Rough figures, taken from calculations and perturbed at random

[approximate HSE06] diamond-cubic C (Fd-3m), migration of the Ti interstitial, q = 0: migration barrier for 3D diffusion = 1.24 eV
[approximate HSE06] diamond cubic Si (Fd-3m), C-Ge pair (C_i–Ge_Si): binding energy E_b for Ge_Si× + C_i× ⇌ (Ge_Si–C_i)× (isolated defects minus complex) = 0.55 eV
[approximate HSE06] α-quartz GeO2, vacancy-P pair (V_Ge–P_Ge) (remark: the host may rearrange around P_Ge–v_Ge(+1); P_Ge–v_Ge can rearrange into a lower defect; v_Ge can rearrange into a lower defect): binding energy E_b for Fermi level at the host's own trapped hole's level (isolated defects minus complex) = 0.92 eV
[approximate HSE06] wurtzite AlN (P63mc), C on N's site next to Ti on Al's site: E(+1/0) - E_VBM = 0.51 eV